Pm-3m Pd3Sn(111)/P21/m MoTe2(001) junction; ML-r2SCAN+rVV10 (remark: this method failed a lab check); interface separation energy 1.06 J/m^2
ScFeCBr [C2], (100) slab; ML-DFT-r2SCAN; ionization energy 4.57 eV